Surrogate-model predictions for known or invented materials

When Al2MgNb9 (space group P4/mmm) is calculated with ML-r2SCAN, the bulk elastic modulus is 151 GPa.
We ran ML-r2SCAN on Al3Hf3PtZn2 (space group P-62m) and found that its bulk elastic modulus is 142 GPa.
When MnNiRb2S4 (space group Fddd) is calculated with ML-r²SCAN+rVV10, the bulk elastic modulus is 25.2 GPa.
We ran ML-r2SCAN on Ac2MoO5 (space group Pnma) and found that its bulk elastic modulus is 128 GPa.
When LaMg5NaO12Sr5 (space group P21/m) is calculated with ML-r2SCAN, the bulk elastic modulus is 105 GPa.
When ZnCN3H6I3 (space group P1) is calculated with ML-r²SCAN+rVV10, the bulk elastic modulus is 11.9 GPa.
When β-GeTa3 is calculated with ML-r2SCAN, the bulk elastic modulus is 213 GPa.
We ran ML-r2SCAN on Sr2Y16Zn (space group R3m) and found that its bulk elastic modulus is 35.5 GPa.